Estimates, from a fitted model

For each compound: ML-estimated volume per atom [Å³ per atom]; ML-estimated Vickers hardness [GPa]
Nd4AlSbS9: 23, 3.50
Na10Eu0.1Sr0.9Ga12: 23, 2.54
O12 Rh1: 14.7, 2.37
GaI3H4C7O: 18.9, 2.04
Cd6 Mn3 Si2: 18.3, 3.02
Br2 Co2 O5 Te2: 17.8, 2.88
Ge6 H1 S4: 23, 2.11
Ba6 Cu5 Li1 O13: 15.0, 5.7
H5 K3 S16 Se4 (P-1): 22, 0.88
Cu1 Ga1 Sc1: 16.4, 6.1
Ca3.39Ho0.61Bi3: 32, 1.74
B1 F13 Fe3 Hg1: 13.5, 2.83
Ag1 Ni3 Se4: 17.4, 1.53
P2 Sn2 Sr1: 26, 3.49
Li1 S7 Sc3 Si1: 19.1, 4.47
H12PdC4S2Br4: 14.0, 1.02